Values estimated by a neural network for materials that may not exist (not first-principles results).

A neutral sulfur-site vacancy (VS) in AuIn6Pr4TlS18 in Pm, #6 (S-rich) was studied in ML-HSE06+D3, where its formation energy equals 0.3 eV.
Within ML-DFT-r2SCAN, a neutral indium-site vacancy (VIn) in InRhTm in Pnma, #62 (In-rich) is found to have a formation energy of 2.2 eV.
A neutral boron-site vacancy (VB) in Li2Ba3B2Te2As2 in Pnma, #62 (B-rich) was studied in ML-DFT-r2SCAN, where its formation energy equals 1.0 eV.
A neutral oxygen-site vacancy (VO) in TaAsO5 in C2, #5 (O-rich) was studied in ML-DFT-HSE06, where its formation energy equals 1.9 eV.
Within ML-DFT-r2SCAN, a neutral magnesium-site vacancy (VMg) in Mg2Ni3 in P-1, #2 (Mg-rich) is found to have a formation energy of 1.8 eV.
Within ML-r2SCAN+rVV10, a neutral Nb vacancy in Nb3Te4 in P63/m (Nb-rich) is found to have a formation energy of 1.5 eV.
A neutral oxygen-site vacancy (VO) in KCN4HO5 in Cc, #9 (O-rich) was studied in ML-DFT-r2SCAN, where its formation energy equals 1.1 eV.
Within ML-r2SCAN+rVV10, a neutral Bi vacancy in Bi2Se3 in R-3m (Bi-rich) is found to have a formation energy of 2.8 eV.
A neutral ruthenium-site vacancy (VRu) in RuC in P-6m2, #187 (Ru-rich) was studied in ML-DFT-r2SCAN, where its formation energy equals 3.7 eV.
A neutral In vacancy in La24In7AlO48 in Cm (In-rich) was studied in ML-DFT-r2SCAN, where its formation energy equals 6.3 eV.
A neutral zirconium-site vacancy (VZr) in ZrHf3Sr4Te12 in C2, #5 (Zr-rich) was studied in ML-DFT-r2SCAN, where its formation energy equals 4.9 eV.
Within ML-DFT-r2SCAN, a neutral Cr vacancy in Y4Cr2O9 in P21/c (Cr-rich) is found to have a formation energy of 6.2 eV.
Within ML-r2SCAN+rVV10, a neutral phosphorus-site vacancy (VP) in Ba3P2 in P-3m1, #164 (P-rich) is found to have a formation energy of 3.1 eV.
Within ML-r2SCAN+rVV10, a neutral sulfur-site vacancy (VS) in Ga2ZnSe2S2 in P-42_1m, #113 (S-rich) is found to have a formation energy of 3.1 eV.
A neutral O vacancy in La2Sc6As6CO25 in P21 (O-rich) was studied in ML-DFT-r2SCAN, where its formation energy equals 2.4 eV.
A neutral tungsten-site vacancy (VW) in WPtGaNbO8 in P-31c, #163 (W-rich) was studied in ML-DFT-r2SCAN, where its formation energy equals 8.1 eV.
A neutral N vacancy in Mg3SiPN5 in P63mc (N-rich) was studied in ML-DFT-r2SCAN, where its formation energy equals 3.4 eV.
A neutral S vacancy in CaAl4S7 in Pmn21 (S-rich) was studied in ML-r2SCAN+rVV10, where its formation energy equals 3.2 eV.
Within ML-DFT-r2SCAN, a neutral In vacancy in InAl7As8 in F-43m (In-rich) is found to have a formation energy of 4.1 eV.
A neutral oxygen-site vacancy (VO) in TbKP4O12 in P2_1, #4 (O-rich) was studied in ML-DFT-r2SCAN, where its formation energy equals 3.9 eV.
Within ML-DFT-r2SCAN, a neutral cobalt-site vacancy (VCo) in AlMoCo2 in Fm-3m, #225 (Co-rich) is found to have a formation energy of 1.1 eV.
A neutral O vacancy in La3InO6 in P21/m (O-rich) was studied in ML-DFT-r2SCAN, where its formation energy equals 3.9 eV.
A neutral Cu vacancy in CuMoO4 in P2/c (Cu-rich) was studied in ML-DFT-r2SCAN, where its formation energy equals 3.4 eV.
A neutral silver-site vacancy (VAg) in Cu3Ag2O6 in P-1, #2 (Ag-rich) was studied in ML-DFT-r2SCAN, where its formation energy equals 1.8 eV.